Machine-learning estimates, not calculations

film of Th$_{3}$N$_{4}$(0001) [R-3m] on GaAs(111)B [F-43m]; ML-r²SCAN+rVV10; work of separation (WoS): 1.3 J m-2